Estimated by a model fitted to DFT

estimated HSE06 predicts that Cl on Si's site next to In on Si's site in 4H-SiC (space group P63mc) has a pair binding energy (energy cost of separating the pair) for (Cl_Si-In_Si)^{0} from Cl_Si^{+1} + In_Si^{-1} of 0.83 eV.